Machine-learning estimates, not calculations

4H-SiC, complex of chlorine in place of one carbon atom and platinum on the carbon site
functional: estimated HSE06
stabilization energy of the pair in Cl_C(+1) + Pt_C(0) → Cl_C–Pt_C(+1): 1.69 eV

wurtzite GaN, V_Ga defect directly beside the Li_i defect
functional: estimated HSE06
pair binding energy for a Fermi level at the valence band's top: 0.37 eV

monoclinic HfO2 (P21/c), hafnium on the oxygen site paired with interstitial copper
functional: surrogate HSE06
reaction energy gain for Hf_O(+4) + Cu_i(+1) → Hf_O–Cu_i(+5): 0.09 eV

alpha-Al2O3, interstitial Li next to an O interstitial
functional: ML-HSE06
binding energy with the Fermi level at the valence band's top: -0.26 eV